Surrogate-model predictions (not calculations).

melt-quenched amorphous Si0.5Ge0.29Al0.21O1.895 | ML-r2SCAN meta-GGA (remark: a learned potential made the glass) | static dielectric constant 4.9
melt-quenched amorphous Al0.57Si0.43OxNy (N/(N+O) = 0.12) | ML-r2SCAN meta-GGA (remark: a learned potential made the glass) | static dielectric constant 6.9
SiO2-La2O3-K2O-BaO glass (molar ratio 91.5:4.3:2.1:2.1) | ML-r2SCAN meta-GGA (remark: a learned potential made the glass) | static dielectric constant 5.5
amorphous Ga59Al41 oxynitride with 23% N | ML-r2SCAN meta-GGA (remark: a learned potential made the glass) | static dielectric constant 11
melt-quenched amorphous Al0.55Y0.23Zr0.22O1.61 | ML-r2SCAN meta-GGA (remark: a learned potential made the glass) | static dielectric constant 14
melt-quenched amorphous Al0.49Si0.29Ge0.22O1.755 | ML-r2SCAN meta-GGA (remark: a learned potential made the glass) | static dielectric constant 6.5
melt-quenched amorphous In0.34Mg0.26Sn0.21Te0.19O1.57 | ML-r2SCAN meta-GGA (remark: a learned potential made the glass) | static dielectric constant 15
melt-quenched amorphous Si0.39B0.38Sr0.13Zr0.1O1.68 | ML-r2SCAN meta-GGA (remark: a learned potential made the glass) | static dielectric constant 6.3
amorphous As52Sn33Ga15 oxide | ML-r2SCAN meta-GGA (remark: a learned potential made the glass) | static dielectric constant 10
melt-quenched amorphous Hf0.53Zr0.35Al0.12O1.94 | ML-r2SCAN meta-GGA (remark: a learned potential made the glass) | static dielectric constant 20
melt-quenched amorphous Ti0.69Te0.31O2 | ML-r2SCAN meta-GGA (remark: a learned potential made the glass) | static dielectric constant 27
melt-quenched amorphous As54Te46 | ML-r2SCAN meta-GGA (remark: a learned potential made the glass) | static dielectric constant 24
amorphous Si72Hf21Zr7 oxynitride with 6% N | ML-r2SCAN meta-GGA (remark: a learned potential made the glass) | static dielectric constant 6.7
melt-quenched amorphous Si0.63Ta0.31Y0.06OxNy (N/(N+O) = 0.19) | ML-r2SCAN meta-GGA (remark: a learned potential made the glass) | static dielectric constant 9
melt-quenched amorphous As16Te63W21 | ML-r2SCAN meta-GGA (remark: a learned potential made the glass) | static dielectric constant 21
melt-quenched amorphous Nb0.89Al0.11O2.39 | ML-r2SCAN meta-GGA (remark: a learned potential made the glass) | static dielectric constant 21
melt-quenched amorphous Ta0.84Hf0.16O2.42 | ML-r2SCAN meta-GGA (remark: a learned potential made the glass) | static dielectric constant 19
melt-quenched amorphous Ag33As30S37 | ML-r2SCAN meta-GGA (remark: a learned potential made the glass) | static dielectric constant 19
amorphous Mo55Al35Hf10 oxynitride with 14% N | ML-r2SCAN meta-GGA (remark: a learned potential made the glass) | static dielectric constant 14
melt-quenched amorphous La0.65Ba0.35O1.325 | ML-r2SCAN meta-GGA (remark: a learned potential made the glass) | static dielectric constant 22
melt-quenched amorphous Al0.54Si0.4Mg0.06O1.67 | ML-r2SCAN meta-GGA (remark: a learned potential made the glass) | static dielectric constant 6.4
melt-quenched amorphous B49C21N30 (ρ = 2.855 g/cm³) | ML-r2SCAN meta-GGA (remark: a learned potential made the glass) | static dielectric constant 10
melt-quenched amorphous P17Se38Te45 | ML-r2SCAN meta-GGA (remark: a learned potential made the glass) | static dielectric constant 22
melt-quenched amorphous As25In20S22Te33 | ML-r2SCAN meta-GGA (remark: a learned potential made the glass) | static dielectric constant 21